Predictions of a model fitted to DFT for materials that may not exist:

Ag2YAsSe4 (space group P-3m1, trigonal) by ML-r²SCAN => estimated band gap 0.50 eV
AuAs3 (space group P2_1/m, monoclinic) by ML-r²SCAN+rVV10 => estimated band gap 0.00 eV